# Machine-learning estimates

WRh₃ on a CdS(0001) substrate | ML-r2SCAN with HSE06 band edges (remark: this method failed a lab check) | electron barrier: 0.17 eV
Sc₃Si₅ on a Ga₂AsP(001) substrate | ML-r2SCAN with HSE06 band edges (remark: this method failed a lab check) | electron barrier: 0.79 eV
IrGa on a Ga₂AsSb(001) substrate | ML-r2SCAN with HSE06 band edges (remark: this method failed a lab check) | electron barrier: 0.12 eV
TiTe on an AlGaN₂(0001̄) substrate | ML-r2SCAN with HSE06 band edges (remark: this method failed a lab check) | electron barrier: 1.27 eV